A fitted model's guesses for possibly hypothetical materials (not simulated directly)

compound & symmetry & system & method & remark & result \\
\hline
amorphous Zr–Ba–O–N (34.7 at.% Zr, 3.9 at.% Ba, 37.4 at.% O and 23.9 at.% N) & - & - & ML-r2SCAN & a learned potential made the glass & DC dielectric constant 26.1 \\
orthorhombic YMg$_2$TaN$_4$ & Pmn2$_1$, orthorhombic & - & ML-HSE06 & - & electronic part of the relative permittivity (ε$_{el}$) 4.87 \\
hexagonal Ta$_2$W$_3$N$_6$ & P6$_3$/mcm, hexagonal & - & ML-r2SCAN & - & ħω_p 2.39 eV \\
amorphous Hf74Si15Zr11 oxynitride with 29% N & - & - & ML-r2SCAN+rVV10 & a learned potential made the glass & E 151 GPa \\
hexagonal ThMnPdAu$_6$ & P$\bar{6}$m2, hexagonal & - & ML-r2SCAN & - & incompressibility 135 GPa \\
orthorhombic Ag2BaSnSe4 (010) covered by cubic ZrN (100) & - & - & ML-r2SCAN+rVV10 & this method failed a lab check & work of interfacial separation 1.09 J/m^2 \\
hexagonal BeO(10$\bar{1}$0) on monoclinic Sb$_2$AsS$_2$(20$\bar{1}$) & - & - & ML-r2SCAN+rVV10 with HSE06 band edges & - & E$_v$(BeO) - E$_v$(Sb$_2$AsS$_2$) -4.16 eV \\
amorphous FeH (atomic ratio Fe:H = 64:36, mass density 1.704 g cm⁻³) & - & - & ML-r2SCAN+rVV10 & a learned potential made the glass & formation energy per atom 0.12 eV per atom \\
Ca4Y8MgAl7 & P4/mbm & - & ML-r2SCAN & - & modulus of elasticity in shear 32.2 GPa \\
Ge dissolved in Pd at 450 K & - & - & ML-r2SCAN & - & ΔG$_{seg}$ at grain boundaries -0.62 eV \\
monoclinic SeBr$_2$ (selenium dibromide) & C2/c, monoclinic & - & ML-r2SCAN and r2SCAN+rVV10 & - & low-frequency dielectric constant 8.5 \\
monoclinic C$_{17}$H$_{40}$Br$_8$O$_{10}$ & C2, monoclinic & - & ML-r2SCAN+rVV10 & - & electron effective mass m* 7.2 m₀ \\
cubic ZrMn$_4$Al & F$\bar{4}$3m, cubic & - & ML-r2SCAN & - & incompressibility 77 GPa \\
ML Bi$_2$Se$_3$ on a Rh(111) electrode & - & - & ML-r2SCAN+rVV10 & - & work of adhesion W$_{adh}$ for rigid separation 1.67 J/m^2 \\
trigonal Sc$_2$GaF$_9$ & P$\bar{3}$m1, trigonal & - & ML-r2SCAN & - & estimated band gap 7.17 eV \\
monolayer GaSe on Ta2Se & - & - & ML-r2SCAN+rVV10 & - & work of adhesion W$_{adh}$ for rigid separation 0.28 J/m^2 \\
LiTaO2 & P63/mmc & neutral O vacancy, O-rich & ML-r2SCAN & - & formation enthalpy 5.94 eV \\
amorphous SiO$_2$/HfO$_2$ with a mixed-oxide dipole layer (75% Th, 25% Sc) & - & - & ML-r2SCAN & a learned potential made the glass; this method failed a lab check; the HfO2 is largely crystalline & ΔVt -0.336 V \\
orthorhombic CaSc$_2$O$_4$ (calcium scandate) & Pnma, orthorhombic & - & ML-r2SCAN & without LO-TO splitting & maximum zone-center phonon frequency (no LO-TO splitting) 684 1/cm \\
orthorhombic PtSi(100)/tetragonal La$_2$O$_2$Te(103) stack & - & - & ML-r2SCAN+rVV10 & this method failed a lab check & work of interfacial separation 1.49 J/m^2 \\
Nb6Zn6N & R32 & (10-11) surface & ML-r2SCAN & - & specific surface energy 2.21 J/m^2 \\
hexagonal GaSb (gallium antimonide) & P6$_3$mc, hexagonal & Fe$_{\mathrm{Ga}}$ defect, growth conditions most conducive to defect formation & ML-r2SCAN+rVV10 with HSE06 band edges & further charges may be stable & defect formation energy E^f for a mid-gap Fermi level 1.05 eV \\
trigonal BaAl$_2$O$_4$ (barium aluminate) & P$\bar{3}$1m, trigonal & - & ML-r2SCAN & - & incompressibility 103 GPa \\
monoclinic Y$_6$AsPPtSe$_3$ & C2/m, monoclinic & - & ML-r2SCAN & - & estimated band gap 0.00 eV \\
GaAs$_{0.625}$P$_{0.375}$–Ge heterointerface, pseudomorphic on AlAs$_{0.9375}$Sb$_{0.0625}$(001) & - & - & ML-HSE06 + spin-orbit coupling & this method failed a lab check & E$_c$(Ge) - E$_c$(GaAs$_{0.625}$P$_{0.375}$) -0.20 eV \\
cubic NaBr(100) on cubic GaP(110) & - & - & ML-r2SCAN+rVV10 with HSE06 band edges & - & E$_v$(NaBr) - E$_v$(GaP) -1.96 eV \\
stack of two V$_3$SBr$_7$ monolayers & - & - & ML-r2SCAN+rVV10 & this method failed a lab check & interlayer separation energy 0.224 J/m^2 \\
Ti8As2S9 & C2/m & neutral S vacancy, S-rich & ML-r2SCAN & - & formation enthalpy 3.35 eV \\
monoclinic CoCl$_2$·2H$_2$O & C2/m, monoclinic & - & ML-GW (G₀W₀@r2SCAN) & - & estimated band gap 4.70 eV \\
ML PtSe$_2$ on a Ru(0001) electrode & - & - & ML-r2SCAN+rVV10 & - & work of adhesion W$_{adh}$ for rigid separation 1.86 J/m^2 \\
BaNi(TeO3)2 & Pnma & - & ML-r2SCAN & - & modulus of elasticity in shear 26.4 GPa \\
CuGeAsS & I213 & As on Ge's site & ML-HSE06 & further charges may be stable & E(1+/0) - E$_{VBM}$ 0.61 eV \\